Estimates from a network trained on simulations for real and hypothetical materials (not first-principles results):

Formula & Functional & Density [g/cm³] \\
\hline
amorphous magnesium silicon oxynitride (Mg0.72Si0.28O0.64N0.427) & an ML model of a learned potential & 2.88 \\
a-Se0.44As0.29Sb0.19Si0.08 & an ML model of a learned potential & 4.49 \\
a-As0.37Se0.26Sb0.17Si0.1Te0.1 & an ML model of a learned potential & 4.63 \\
a-S0.35Ga0.26As0.16Si0.14Se0.09 & an ML model of a learned potential & 3.38 \\
a-Al0.55Si0.31Sc0.14O1.66 & an ML model of a learned potential & 2.78 \\
a-As0.37S0.31Se0.26Te0.06 & an ML model of a learned potential & 3.74 \\
amorphous silicon lanthanum oxynitride (Si0.82La0.18O1.342N0.379) & an ML model of a learned potential & 3.27 \\
amorphous Mo28As6Se66 & an ML model of a learned potential & 4.47 \\